These calculated values have been blurred a little, so none is exact

Y2O3 in Ia-3, C migration by the vacancy mechanism, bixbyite, on O's site, paired with a vacancy of O, charge -2 by approximate r2SCAN (remark: At the highest saddle the closed shell isn't the lowest electronic state) -> migration barrier (in all three dimensions) 2.83 eV
monoclinic HfO2 in P21/c, O interstitial as a nearest neighbour of a single O interstitial by approximate HSE06 (remark: O_i–O_i(0) is lower with its parts further apart) -> transition level above valence band (0/-2) 2.45 eV
diamond cubic Si in Fd-3m, Al on Si's site next to Au on Si's site by approximate HSE06 -> energy of the -1/-2 transition above the valence band top 0.79 eV
zircon-type HfSiO4, Hf vacancy next to one Si atom in place of a host Hf atom by approximate HSE06 (remark: the host may rearrange around Si_Hf–v_Hf(+2); the host may rearrange around Si_Hf–v_Hf(+1)) -> transition level above valence band (+2/+1) 0.85 eV
β-Ga2O3, lithium substituting for gallium paired with a Sn_Ga substitution by approximate HSE06 -> complex binding energy, Li_Ga(0) + Sn_Ga(+1) → Li_Ga–Sn_Ga(+1) 0.55 eV
BAs, interstitial Fe atoms, q = 0, zinc-blende, unpaired electrons: 2 by approximate r2SCAN -> kinetic barrier to long-range diffusion (in all three dimensions) 2.18 eV
α-quartz SiO2, Zr_Si-V_Si complex by approximate HSE06 (remark: Zr_Si–v_Si(-2) can rearrange into a lower defect; Zr_Si–v_Si(-2) may not be converged; Zr_Si–v_Si can rearrange into a lower defect) -> -1/-2 level below the conduction band minimum 1.63 eV
tetragonal GeO2, F in place of one O atom paired with a F atom occupying an O site by approximate HSE06 -> pair binding energy for a Fermi level at the valence band's top -0.49 eV
β-Si3N4, Hf on Si's site next to P on Si's site by approximate HSE06 -> transition level below conduction band (-1/-3) 0.84 eV
wurtzite GaN in P63mc, Al replacing a Ga atom next to a Ga vacancy by approximate HSE06 -> +1/0 level relative to the VBM 1.17 eV
2H-WS2 in P63/mmc, nearest-neighbour pair of the S vacancy and Mo at a site normally held by W by approximate HSE06 -> pair binding energy at total charge 0 -0.15 eV
rhombohedral LaAlO3, Sr on the La site by approximate HSE06 -> distance of the +1/0 level below the conduction band 4.8 eV
Ge-I, first-neighbour pair formed by a vacancy on the Ge sublattice and substitutional Sn on the Ge site by approximate HSE06 -> -1/-2 thermodynamic level (from VBM) 0.54 eV
BeO in P63mc, migration of interstitial antimony, wurtzite, charge -1 by approximate r2SCAN -> rate-limiting migration barrier (within the (0 0 1) plane) 1.08 eV
zinc-blende GaAs, S_As-V_Ga pair by approximate HSE06 (remark: v_Ga can rearrange into a lower defect) -> energy gain upon S_As(+1) + v_Ga(-2) → S_As–v_Ga(-1) 1.24 eV
bixbyite In2O3 in Ia-3, complex of Hf on the In site and an In vacancy by approximate HSE06 (remark: Hf_In–v_In(+2) can rearrange into a lower defect; the host may rearrange around Hf_In–v_In(+2); the host may rearrange around Hf_In–v_In(+1)) -> ε(+2/+1) above the valence band maximum 0.16 eV
4H-SiC in P63mc, V_C defect next to the C monovacancy by approximate HSE06 -> transition level above valence band (-1/-2) 2.4 eV
HfZrO4 in Pc, Al_Zr-Y_Zr complex, an ordered alloy by approximate HSE06 -> complex binding energy for total charge 0 1.65 eV
α-Al2O3, germanium on the aluminum site beside carbon at an oxygen site by approximate HSE06 (remark: C_O–Ge_Al(-3) has rearranged away from the named sites; some electrons of Ge_Al(-3) may be the host's own) -> equilibrium binding energy at the conduction band's bottom -0.2 eV
zincite (ZnO), F substituting for O and the Mg_Zn substitutional defect side by side by approximate HSE06 -> binding energy for E_F pinned at the valence band's top -0.12 eV
monoclinic ZrO2, Cl at a site normally held by O adjacent to one H atom in an interstitial position by approximate HSE06 -> binding energy (Fermi level at mid-gap) 0.16 eV
orthorhombic Si2N2O, complex of fluorine at an oxygen site and a vacancy on the nitrogen site by approximate HSE06 (remark: F_O–v_N can rearrange into a lower defect) -> -1/-2 thermodynamic level (from VBM) 5.21 eV
CaF2, -1 state of Sc_Ca with a neighbouring V_Ca, fluorite-type by approximate r2SCAN -> migration barrier (in all three dimensions) 1.91 eV
CuAu-type InGaAs2, H interstitial and Si occupying one Ga site on neighbouring sites, an ordered alloy by approximate HSE06 -> binding energy for Si_Ga(+1) + H_i(+1) + 2 e⁻ → Si_Ga–H_i(0) 0.47 eV